SrAg2ZrS4 (I222) by ML-r2SCAN+rVV10 and r2SCAN => dimensionless Fröhlich coupling strength for electrons 1.7